Estimates, from a fitted model

Columns: ML-estimated Debye temperature Θ_D [kelvin]; ML-estimated average volume per atom [Å³]; ML-estimated fusion temperature [kelvins]; ML-estimated maximum zone-centre phonon frequency [cm⁻¹]; ML-estimated formation enthalpy [eV per atom]
Bi2Mo1.4W2.1S2: 171, 20, 1414, 450, -0.27
Cr2NSi: 664, 10.6, 1699, 620, -0.49
Mo8Sn41: 211, 24, 884, 210, -0.04
GaMoP: 448, 14.6, 1709, 410, -0.52
HfGeIr2: 245, 15.6, 2183, 220, -0.81
Eu2Ir2Se7: 202, 22, 1463, 230, -1.05
Al8Co17Cr17Fe17Ni33Pd8: 414, 12.1, 1376, 320, -0.17
W0.98Ni0.0094In0.0006Fe0.01: 367, 15.8, 3225, 250, 0.03
Eu3Fe2: 153, 29, 864, 190, 0.03
CsN7Ta4: 346, 14.6, 2050, 890, -1.07
TiK0.12Na0.28Te2: 169, 28, 1219, 280, -0.88
CeAlAg4: 206, 20, 1169, 250, -0.22
ZrPd2Te3: 197, 23, 1329, 220, -0.73
Co2Sr: 237, 18.0, 1192, 240, 0.11
Ga8RhS2: 276, 18.4, 848, 320, -0.44
Ni4Br7.6Sn4.4: 181, 24, 676, 230, -0.63
BaNi5Se3: 270, 17.0, 1305, 260, -0.63
Ag2CdGeSe4: 179, 26, 1073, 280, -0.35
Ca2Pt3Si: 278, 18.1, 1835, 330, -0.98
GePd2Y: 227, 17.8, 1532, 210, -0.93
B2Fe5Ta3: 473, 11.5, 2024, 570, -0.38
Co1.37Cu0.63CrSn: 344, 14.1, 1320, 270, -0.05
Mo3.9Re1.1Si3: 428, 14.1, 2264, 470, -0.38
BiOS2Sc: 250, 19.8, 1407, 530, -1.72
Cmcm CeGe2Mn: 289, 19.8, 1510, 270, -0.64
Er0.98Lu0.648Ga0.162Te1.21: 196, 28, 1869, 180, -1.30
YB4Rh: 678, 10.2, 2246, 900, -0.69
BrF (bromine(I) fluoride): 144, 22, 250, 490, -0.58
Zr0.97Hf0.03N0.935: 552, 12.1, 3315, 510, -1.92
AgAsSe: 168, 24, 851, 270, -0.09
CaCeO3: 452, 14.6, 2220, 590, -3.56
Rh3Sb14: 235, 25, 979, 210, -0.23